# A fitted model's guesses for known or invented materials (not simulated directly)

* AlNi₂O₄ (space group Imma): ML-r²SCAN+U d(log moment)/d(log volume) 0.6
* Al3Zn3Cr2FeCoPt2 (space group P-4m2): ML-r²SCAN d(log moment)/d(log volume) 1.1
* NiRaC₂O₅ (space group P1): ML-r²SCAN+U d(log moment)/d(log volume) 0.0
* CoCu₂Mn₂O₂Se₂ (space group I4/mmm): ML-r²SCAN d(log moment)/d(log volume) 0.2
* Al₄RuMn₃Lu₂ (space group P4̄m2): ML-r²SCAN d(log moment)/d(log volume) 0.8
* Ni₄CrZnTi₂ (space group P4/mnc): ML-r²SCAN d(log moment)/d(log volume) 1.4
* VCo₁₅Ge₄ (space group C2/m): ML-r²SCAN d(log moment)/d(log volume) 1.1
* CoZrGe (space group P6̄2m): ML-r²SCAN d(log moment)/d(log volume) 1.7